formula & symmetry & method & remark & ∂E_g/∂p [meV/GPa] \\
\hline
perovskite RbPdF3 & - & ML-r²SCAN & - & -7 \\
monoclinic LaPrAlIn4GaS12 & C2/c & ML-r²SCAN & 4f levels left out & 21 \\
tetragonal SrCuSi4O10 & P4/ncc & ML-r²SCAN & - & 8 \\